ML estimates for possibly hypothetical materials.

## NiAs on top of GaN (0001)
ML-r²SCAN with HSE06 band edges results
remark: this method failed a lab check
hole barrier: 2.30 eV

## NiGa on top of ZnO (0001̄)
ML-r²SCAN with HSE06 band edges results
remark: this method failed a lab check
hole barrier: 2.49 eV

## SrVO₃ on top of AlN (0001)
ML-r²SCAN with HSE06 band edges results
remark: this method failed a lab check
hole barrier: 2.90 eV

## Ni₄B₃ on top of N-terminated diamond (110)
ML-r²SCAN with HSE06 band edges results
remark: this method failed a lab check
hole barrier: 2.84 eV

## LaGe on top of AlN (0001̄)
ML-r²SCAN with HSE06 band edges results
remark: this method failed a lab check
hole barrier: 2.61 eV

## Ru₂P on top of SiGe (110)
ML-r²SCAN with HSE06 band edges results
remark: this method failed a lab check
hole barrier: 0.38 eV

## Cr₃Ga on top of SiGe (001)
ML-r²SCAN with HSE06 band edges results
remark: this method failed a lab check
hole barrier: 0.38 eV

## Ni5Ga3 on Si(001), with segregated C
ML-r²SCAN with HSE06 band edges results
remark: this method failed a lab check
hole barrier: 0.55 eV